Machine-learning estimates, not calculations

Crystal  Symmetry  Case  Theory  Remark  Result
GaSb  -  Si(i) in the +2 charge state, zinc-blende  ML-estimated r2SCAN  -  migration barrier 0.92 eV
cassiterite (SnO2)  -  Se_O-V_Sn complex  ML-estimated HSE06  shallow levels aren't counted  location of ε(+1/0) above the valence band edge 1.97 eV
bixbyite In2O3  -  phosphorus at an oxygen site next to tin substituting for indium  ML-estimated HSE06  shallow levels aren't counted  thermodynamic +4/+2 level above the valence band 1.32 eV
hexagonal La2O3  -  S_O substitutional defect adjacent to one Si atom in place of a host La atom  ML-predicted HSE06  -  binding energy (positive if they attract) (S_O(0) + Si_La(+1) → S_O–Si_La(+1)) 1.17 eV
InGaZnO4  P2/m  complex of Ge in place of one Zn atom and a V_In vacancy, an ordered alloy  ML-predicted HSE06  -  neutral-state association energy 4.77 eV
wurtzite GaN  -  Cl on N's site next to a vacancy of N  ML-estimated HSE06  -  binding energy for Cl_N(0) + v_N(+1) → Cl_N–v_N(+1) 1.31 eV
Si2N2O  Cmc21  Mg_Si-Cu_i pair  ML-predicted HSE06  shallow levels aren't counted  E_C − ε(-1/-3) 0.54 eV
CuAu-I ordered InGaAs2  -  Mo replacing an In atom next to Sn replacing an In atom, an ordered alloy  estimated HSE06  -  complex binding energy for total charge +2 -0.26 eV
low quartz (SiO2)  -  Ag on Si's site next to interstitial Li  ML-HSE06  -  pair binding energy (Ag_Si(-2) + Li_i(+1) → Ag_Si–Li_i(-1)) 3.01 eV
TiO2  -  interstitially diffusing Sb with charge -1, anatase  ML-r2SCAN  -  migration barrier 0.97 eV
HfO2  Pca21  O atom at an interstitial site beside Na in place of one Hf atom  ML-predicted HSE06  -  charge-neutral pair binding energy 1.74 eV
Au  Fm-3m  He migration by the interstitial mechanism, fcc  ML-estimated r2SCAN  -  long-range migration barrier 0.19 eV
MgO  Fm-3m  nearest-neighbor pair of S on the O site and substitutional Cu on the Mg sublattice  ML-predicted HSE06  -  charge-conserving binding energy for Cu_Mg(+1) + S_O(+2) → Cu_Mg–S_O(+3) 0.7 eV
zinc-blende AlAs  -  N substituting for As next to Zr on the Al site  estimated HSE06  -  binding energy (Fermi level at the conduction band's bottom) 0.81 eV
GaAs  -  -5 state of Li_Ga + V_Ga complex, zinc-blende  ML-r2SCAN  -  migration barrier 1.79 eV
bulk 2H-MoS2  -  Ba on Mo's site next to F on S's site  estimated HSE06  -  binding energy for all-neutral constituents 2.24 eV